ML-DFT (r2SCAN) predicts that Ca₅LaGa₆ (P6₃/mmc) has an ε2^inter(1 eV) of 34.2.
ML-DFT (r2SCAN) gives RhAl2 (P4/mmm) an ε2^inter(1 eV) of 5.9.
ML-DFT (r2SCAN) predicts that PrTm₅ (P6̄m2) has an ε2^inter(1 eV) of 29.3.
ML-DFT (r2SCAN) predicts that Sc₂SbIr₃ (Cmmm) has an ε2^inter(1 eV) of 26.6.
ML-DFT (r2SCAN) predicts that Y₂Ni₆Rh₃ (P6̄2m) has an ε2^inter(1 eV) of 49.1.
ML-DFT (r2SCAN) predicts that La₂FeGa₃ (Cm) has an ε2^inter(1 eV) of 36.6.
ML-DFT (r2SCAN) predicts that Si₅Ir₄Sn (P4/mmm) has an ε2^inter(1 eV) of 23.6.
ML-DFT (r2SCAN) predicts that SrLa₈Ir₂ (C2/m) has an ε2^inter(1 eV) of 39.3.
ML-DFT (r2SCAN) gives Sc₂Pt₂Ag (Immm) an ε2^inter(1 eV) of 26.5.
ML-r2SCAN+rVV10 gives Zn₃Cu₄Te₁₆Pt₈Au (Cm) an ε2^inter(1 eV) of 17.5.
ML-DFT (r2SCAN) gives Sr3LaNb (C2/m) an ε2^inter(1 eV) of 30.3.
ML-DFT (r2SCAN) gives Mg3In2Ag12Ge16 (I4mm) an ε2^inter(1 eV) of 58.